Surrogate-model predictions for real and hypothetical materials (not first-principles results):

[ML-DFT-r2SCAN] CaYVO₄ (calcium yttrium vanadium oxide) (Pnma), (001) surface plane: VBM depth below vacuum = 3.13 eV
[ML-DFT-r2SCAN] La₆Ni₂As (lanthanum nickel arsenide) (Immm), neutral missing As atom, in the arsenic-rich limit: defect formation energy = 3.76 eV
[ML-r2SCAN+rVV10] Rb₄AcMg₂I₁₁ (rubidium actinium magnesium iodide) (P2₁/m): CBM effective mass = 0.67 m0
[ML-DFT-HSE06] Ba₂YTaO₆ (barium yttrium tantalum oxide) (P6₃mc): ΔH_f = -3.24 eV atom⁻¹
[ML-r2SCAN+rVV10 with HSE06 band edges] SrHg (100) [Pm-3m] on top of praseodymium oxychloride (001) [P4/nmm] (remark: this method failed a lab check; 4f levels left out): Schottky barrier height for electrons = 1.00 eV
[ML-DFT-r2SCAN] MgHg₂Te₃ (magnesium mercury telluride) (Imm2): effective mass of holes = 0.54 m0
[ML-DFT-r2SCAN] amorphous Ta86Si14 (remark: a learned potential made the glass): formation energy = -0.03 eV atom⁻¹
[ML-DFT-r2SCAN] Al9 Ge30 Mg2 P13 Si1 Sn1 (P2₁): optical dielectric constant calculated with r2SCAN = 12.5
[ML-DFT-r2SCAN] SiO₂/HfO₂ (amorphous, oxide dipole layer with Pa/Tl = 75/25) (remark: a learned potential made the glass; this method failed a lab check; the HfO2 is largely crystalline): shift in threshold voltage = -0.358 V
[ML-DFT-r2SCAN] Mg2 Po1 Se2 Zn1 (Cmc2₁), (010) surface plane: surface energy σ = 0.37 J/m2
[an ML model of a dielectric-dependent hybrid + SOC] Y0.5Bi0.5ScO3/PbHf0.5Ti0.5O3 on LSAT(001) (remark: this method failed a lab check): conduction band discontinuity ΔE_c (positive if higher in PbHf₀.₅Ti₀.₅O₃) = -1.14 eV
[ML-r2SCAN+rVV10] amorphous Ni66Al19Si15 oxide (remark: a learned potential made the glass): density = 4.38 g/cm3
[ML-DFT-r2SCAN] a-SiO₂/a-HfO₂ (oxide layer: 50% La + 50% Nb, 10.9×10¹⁴ cations/cm²) (remark: a learned potential made the glass; this method failed a lab check; the HfO2 is largely crystalline): shift in threshold voltage = -0.374 V
[ML-DFT-r2SCAN] FrK₃MgF₆ (francium potassium magnesium fluoride) (R-3c): compression modulus = 36.4 GPa
[ML-r2SCAN on a learned potential's paths] AlZr₇N₈ (aluminum zirconium nitride) (Fm-3m), V_{N} migration, path: the easiest: diffusion barrier = 2.94 eV
[an ML model of the study of a defect (r2SCAN+rVV10, against HSE06's band edges)] MgCdSn₂As₄ (magnesium cadmium tin arsenide) (I-4), Ag replacing Mg (remark: further charges may be stable): mid-gap defect formation energy in the most favourable chemical-potential limit = 0.74 eV
[ML-r2SCAN with hybrid band edges] a-Si₀.₇Al₀.₃O₁.₈₅/germanium (remark: a learned potential made the glass; this method failed a lab check): conduction band discontinuity ΔE_c (positive if higher in Si₀.₇Al₀.₃O₁.₈₅) = 4.27 eV
[ML-DFT-r2SCAN] C16 Ca7 Cu1 Ti7 Zr1 (Cmmm), (010) surface plane: surface energy σ = 0.82 J/m2
[ML-DFT-r2SCAN] gallium nitride (10-10)/tantalum disilicide interface: interfacial energy γ = 1.91 J/m2
[ML-DFT-r2SCAN] B3 C2 Zr2 (Cmmm): bulk resistivity at room temperature = 19.6 uOhm cm
[ML-r2SCAN with HSE06's shift] amorphous Co66Nb34 oxide (remark: a learned potential made the glass; this method failed a lab check): estimated Tauc band gap = 3.96 eV
[ML-r2SCAN+rVV10] gold (100) [Fm-3m] with a HoMg (100) [Pm-3m] overlayer (remark: this method failed a lab check): ideal work of separation (W_sep) = 4.04 J/m2
[ML-DFT-r2SCAN] ordered Zn₃Sn₀.₇₅Si₀.₂₅ (P4/mmm), (112) surface plane: WF = 4.26 eV
[ML-DFT-r2SCAN] Cd1 Mn1 Nb1 O6 Y1 (P2₁2₁2₁): compression modulus = 146 GPa